Machine-learning estimates, not calculations

[ML-estimated HSE06] 4H-SiC (P63mc), Sc on Si's site next to interstitial Be (remark: shallow levels aren't counted): trap depth E_c − E_t (+1/−1) = 0.44 eV
[surrogate HSE06] monoclinic HfO2 (P21/c), B on Hf's site next to Lu on Hf's site (remark: shallow levels aren't counted): trap depth E_c − E_t (+1/0) = 5.13 eV
[ML-HSE06] β-Ga2O3 (C2/m), B on Ga's site next to interstitial Cl (remark: shallow levels aren't counted): trap depth E_c − E_t (+2/+1) = 3.81 eV
[ML-HSE06] zinc-blende ZnSe, selenium-site nitrogen adjacent to oxygen in an interstitial position (remark: shallow levels aren't counted): trap depth E_c − E_t (0/−1) = 1.71 eV